Values estimated by a neural network:

ML-r²SCAN+rVV10 run on Rb2NaBiSe4 (I-42m) finished: bulk modulus = 19 GPa